ML-r²SCAN gives SnCaLi₂F₈ (I-4, #82) an in-plane (ab) electron effective mass of 0.9 m0.
ML-r2SCAN shifted to the HSE06 gap gives Sr3Lu2MoO9 (P-3m1) a RI at 589 nm (along c) of 2.2.